Machine-learning estimates for real and hypothetical materials.

formula & space group & functional & minimum Drude plasma frequency over polarization directions [eV] \\
\hline
ZnPdPt & Cmcm & ML-r²SCAN & 5.6 \\
As3 La8 S1 Te4 & No. 166 & ML-r2SCAN+rVV10 & 2.4 \\
NbPt3Y2 & P4/mmm & ML-r²SCAN & 4.0 \\
La5Mg3Nb3Tc & R3m & ML-r²SCAN & 2.2 \\
Ag1 Ba1 Mg1 Si2 & No. 119 & ML-r²SCAN & 3.7 \\
Eu1 N6 Ti5 & No. 12 & ML-r²SCAN & 3.0 \\
Al2 Pd9 Sr1 & No. 141 & ML-r²SCAN & 3.4 \\
Mo4 Sn1 Ti5 & No. 123 & ML-r²SCAN & 2.8 \\
Ca2PdAuP2 & P-6m2 & ML-r²SCAN & 0.4 \\
Pd3 Rh1 Sn4 Sr2 & No. 115 & ML-r²SCAN & 2.7 \\
Ga3 Ir3 Mg3 Pt2 Se1 & No. 139 & ML-r²SCAN & 3.3 \\
DyRh2B2N & I4/mmm & ML-r²SCAN & 4.0 \\